Predictions of a model fitted to DFT for materials that may not exist (not first-principles results).

ML-r2SCAN run on (101) tetragonal Co3Fe8Mn surface [I41/a, tetragonal] finished: specific surface energy = 2.61 J/m2
ML-r2SCAN+D3 run on a-Ge22As9Sb21Se48 (at.%) (remark: a learned potential made the glass) finished: estimated bandgap without tail states = 1.36 eV